Machine-learning estimates for materials that may not exist

Compound, Symmetry, Case, Functional, Lattice thermal conductivity [W/(m K)]
potassium magnesium telluride (K2Mg2Te3), "Fm-3m, No. 225", at 300 K, ML-r2SCAN+rVV10, 1.23
KSbO2, "C2/c, No. 15", at 300 K, ML-DFT-r2SCAN, 2.23
Cu5AuO2Br2, "Pbam, No. 55", at 300 K, ML-r2SCAN+rVV10, 0.79
Fr2AgPS4, "P-1, No. 2", at 300 K, ML-r2SCAN+rVV10, 0.44
RbLuS2, R-3m, at 300 K, ML-DFT-r2SCAN, 4.7
BaV2O3(PO4)2, "R-3c, No. 167", at 300 K, ML-DFT-r2SCAN, 2.18
Dy2BeO4, Pnma, at 300 K, ML-DFT-r2SCAN, 3.6
Mg2FeSeO6, "P1, No. 1", at 300 K, ML-r2SCAN+U, 9.3
KBaPtInTe4, I4/mcm, at 300 K, ML-DFT-r2SCAN, 0.82
manganese hafnium sulfide (MnHf2S5), "C2/c, No. 15", at 300 K, ML-DFT-r2SCAN, 2.19
SiAs2Se5, P-1, at 300 K, ML-DFT-r2SCAN, 1.03
Ca5Te4Se, "Immm, No. 71", at 300 K, ML-r2SCAN+rVV10, 6.5
Cr10Ga3CuHg2S20, "I-4, No. 82", at 300 K, ML-DFT-r2SCAN, 2.67
C8H6ClNO4, "P-1, No. 2", at 300 K, ML-DFT-r2SCAN, 1.62
NiIn2GeO6, "R3, No. 146", at 300 K, ML-r2SCAN+U, 11.0
iron copper oxide (Fe2CuO5), "C2/c, No. 15", at 300 K, ML-r2SCAN+U, 7.5
Cd4Te3S, "Pmn21, No. 31", at 300 K, ML-r2SCAN+rVV10, 2.93
Si3Se2S4, "Fdd2, No. 43", at 300 K, ML-r2SCAN+rVV10, 1.50
ZnBe(PO4)F, "Cc, No. 9", at 300 K, ML-DFT-r2SCAN, 4.4
WO(P2O7), C2/m, at 300 K, ML-r2SCAN+rVV10, 4.9
Ba2Sr4Ca3Cr3N12, C2/c, at 300 K, ML-DFT-r2SCAN, 1.86
Gd4NiGe3O13, "P63, No. 173", at 300 K, ML-DFT-r2SCAN, 1.58
BiAl3O6, C2, at 300 K, ML-DFT-r2SCAN, 5.0
Cr2TeO4, I4/m, at 300 K, ML-DFT-r2SCAN, 10.4
barium strontium telluride (Ba4SrTe5), "R-3m, No. 166", at 300 K, ML-r2SCAN+rVV10, 5.8
cesium lithium vanadium sulfide (Cs2LiVS4), "Fddd, No. 70", at 300 K, ML-r2SCAN+rVV10, 0.59
tantalum ruthenium aluminum antimonide (Ta2Ru2AlSb), "I-42d, No. 122", at 300 K, ML-DFT-r2SCAN, 16.1
gallium palladium oxide (Ga2PdO5), "Imm2, No. 44", at 300 K, ML-r2SCAN+U, 20.1
CsRb3NaErO4, "P1, No. 1", at 300 K, ML-DFT-r2SCAN, 0.77
NaSm2TiSnSbO10, P2, at 300 K, ML-DFT-r2SCAN, 3.00
ScP2Te7, "C2, No. 5", at 300 K, ML-r2SCAN+rVV10, 0.64
Al2AsP, "I-42d, No. 122", at 300 K, ML-DFT-r2SCAN, 52